ML-r²SCAN+rVV10 with HSE06 band edges gives Si on Sn's site in BeCdSn2As4 (space group I-4) (in the growth that favours it most) (remark: further charges may be stable) a formation energy ΔE_f with the Fermi level at the center of the bandgap of 0.2 eV. ML-r²SCAN with HSE06 band edges gives a boron substitutional on oxygen (B_O) in Ba3Te2O9 (space group P6_3/mmc) (under the most favorable growth conditions for the defect) (remark: further charges may be stable) a formation energy ΔE_f with the Fermi level at the center of the bandgap of 5.5 eV. ML-r²SCAN with HSE06 band edges gives a nitrogen substitutional on oxygen (N_O) in tribarium silicate (Ba3SiO5) (space group I4/mcm) (under the most favorable growth conditions for the defect) (remark: further charges may be stable) a formation energy ΔE_f with the Fermi level at the center of the bandgap of 0.7 eV. ML-r²SCAN+rVV10 with HSE06 band edges gives a nickel substitutional on gold (Ni_Au) in Na2AuSb (space group Cmcm) (under the most favorable growth conditions for the defect) (remark: further charges may be stable) a formation energy ΔE_f with the Fermi level at the center of the bandgap of 0.8 eV. ML-r²SCAN+rVV10 with HSE06 band edges predicts that Al vacancy in Gd6Al2SiS14 (space group P3) (in the growth that favours it most) (remark: further charges may be stable) has a formation energy ΔE_f with the Fermi level at the center of the bandgap of 1.5 eV. ML-r²SCAN+rVV10 with HSE06 band edges predicts that a holmium substitutional on zinc (Ho_Zn) in ordered Mg0.75Zn0.25Te (space group P-43m) (under the most favorable growth conditions for the defect) (remark: further charges may be stable) has a formation energy ΔE_f with the Fermi level at the center of the bandgap of 1.0 eV. ML-r²SCAN with HSE06 band edges gives F on S's site in TlTaS3 (space group Pnma) (in the growth that favours it most) (remark: further charges may be stable) a formation energy ΔE_f with the Fermi level at the center of the bandgap of -0.2 eV. ML-r²SCAN with HSE06 band edges predicts that a fluorine substitutional on sulfur (F_S) in BaCe2NiS5 (space group I4/mcm) (under the most favorable growth conditions for the defect) (remark: further charges may be stable) has a formation energy ΔE_f with the Fermi level at the center of the bandgap of 0.8 eV.